Surrogate-model predictions

- HfMo2(111)/K(110) interface: ML-estimated r2SCAN+rVV10 separation work 1.21 J/m2
- Ir2Si(001)/Ba3GeO(010) interface: ML-estimated r2SCAN+rVV10 (remark: this method failed a lab check: work of separation) separation work 1.69 J/m2
- MgSiN2(100)/KBr(100) interface: ML-estimated r2SCAN+rVV10 separation work 0.41 J/m2
- Fm-3m ScAs(100) on Pm-3m TiIr3(100): ML-estimated r2SCAN+rVV10 separation work 3.98 J/m2
- SrMg(111)/Pd(111) interface: ML-estimated r2SCAN+rVV10 separation work 3.38 J/m2
- K2MgH4(001)/PbTe(100) interface: ML-estimated r2SCAN+rVV10 separation work 0.26 J/m2
- Bi2S3(100)/cubic GaN(110) interface: ML-estimated r2SCAN+rVV10 separation work 0.54 J/m2
- Pd(111) in contact with Ru-terminated RuSi(111): ML-estimated r2SCAN+rVV10 (remark: this method has passed no lab check, and failed one on pairs that react) ideal work of separation (W_sep) 3.61 J/m2
- SiC(110) (F-43m)/Sb2Te3(0001) interface: ML-estimated r2SCAN+rVV10 separation work 0.8 J/m2
- Hf2Ge(112)/ScPd3(100) interface: ML-estimated r2SCAN+rVV10 separation work 3.8 J/m2
- LaMg3(111)/Cu(110) interface: ML-estimated r2SCAN+rVV10 separation work 2.72 J/m2
- W5Si3(101)/TiSb2(112) interface: ML-estimated r2SCAN+rVV10 separation work 2.83 J/m2
- Zr3Te(100)/CaNb2O4(100) interface: ML-estimated r2SCAN+rVV10 (remark: this method failed a lab check: work of separation) separation work 1.89 J/m2
- YSi(010)/PtTe(0001) interface: ML-estimated r2SCAN+rVV10 separation work 1.51 J/m2
- Ti2N(210)/CuInO2(01-12) interface: ML-estimated r2SCAN+rVV10 (remark: this method failed a lab check: work of separation) separation work 2.9 J/m2
- Pm-3m HoHg(100) on Pnma SrNbO3(010): ML-estimated r2SCAN+rVV10 separation work 2.71 J/m2